Source of all values: a machine-learned model estimating the named method's output, not calculations or measurements. Some random noise has been added.

The relaxed film-substrate work of separation that ML-estimated r2SCAN+rVV10 assigns to Al(111)/molybdenum disilicide-type MoSi2(001) with F at a coverage of 2/3 ML between film and substrate (remark: this method has passed no lab check, and failed one on pairs that react) is about 0.8 J/m2.
Next is O substituting for N paired with H occupying one N site at nearest-neighbour distance in cubic BN, where ML-estimated HSE06 puts the pair dissociation energy (energy needed to split the neutral pair into isolated neutral defects) at 3.0 eV.
Using ML-estimated r2SCAN, we find that the relaxed separation work (lower of the values for leaving the impurity on the film or on the substrate) for NiAl(110) on B-ended aluminium diboride-type ZrB2(0001) with 13.8 Cl atoms per square nanometre where the two meet (remark: not checked against measurements) is 1.3 J/m2.
According to ML-estimated r2SCAN, the work of separation (relaxed, with the impurity staying on whichever surface gives the lower energy) for Sn(100) on Fe2P-type Pd2Si(10-11) with 6.3 atoms/nm² of Cl trapped beneath the film (remark: not checked against measurements) equals 0.28 J/m².
Our ML-estimated HSE06 estimate of the defect-pair binding energy (all species neutral, positive for attraction) for the nearest-neighbour configuration of F substituting for C and the Na interstitial in SiC (P63mc) is 2.7 eV.
For a layer of Ca(111) on a substrate of Sc2O3(110) (bixbyite structure) with Ti at 1 monolayer coverage sandwiched between them (remark: this method failed a lab check: a work of adhesion's change between two substrates), we find the ML-estimated r2SCAN+rVV10 work of separation after relaxation to be 1.6 J/m².
ML-estimated r2SCAN | one Pt atom in an interstitial position located at the Ge(111)/W boundary (remark: an idealized interface) | dopant segregation energy (best interface site relative to the semiconductor interior, negative if the interface is preferred) | -2.45 eV
